amorphous yttrium-silicon-sulfur (24 at.% Y, 6 at.% Si and 70 at.% S) was studied in ML-r2SCAN+rVV10 (remark: a learned potential made the glass), where its average distance between bonded atoms equals 2.436 angstrom.
Ba2Sr6Ti5Re3O24 (C2/m) was studied in ML-r2SCAN+U, where its Js equals 0.002 T.
Within ML-r2SCAN, Sc12Fe6Gd (R-3) is found to have a plasmonic quality factor −ε1/ε2 at 633 nm of 0.05.
AgRb3Br4 (Pmn21) was studied in ML-r2SCAN+rVV10 shifted to the HSE06 gap, where its ideal solar cell efficiency for a 0.5 μm thick absorber with direct absorption only equals 0.1 %.
Cu2NiSr (Cmcm) was studied in ML-r2SCAN, where its minimum plasma frequency equals 2.94 eV.
Within ML-HSE06, ThAgRbSe3 (Cmcm) is found to have a high-frequency polarizability α∞ of 25.7 Å³ per formula unit.
Pt9LuHf2 (P4/mmm) was studied in ML-r2SCAN, where its ρ equals 19.5 g cm⁻³.
NiPt2Si6 (Immm) was studied in ML-r2SCAN, where its Js equals 0.019 T.
cubic GaAs(100)/rhombohedral RbLaO2(0001), fit 3 was studied in ML-r2SCAN+rVV10, where its minimum distance across the interface d_min equals 3.57 angstrom.
SbTe2 (C2/m) was studied in ML-r2SCAN and r2SCAN+rVV10, where its highest polar LO phonon frequency equals 175 cm⁻¹.
Within ML-r2SCAN+U, KNaMnO2 (Cccm) is found to have a heat capacity per unit mass at constant volume and 298 K of 0.735 J/g·K.
Al4SrLa (F-43m) was studied in ML-r2SCAN, where its elastic constant C12 equals 29 GPa.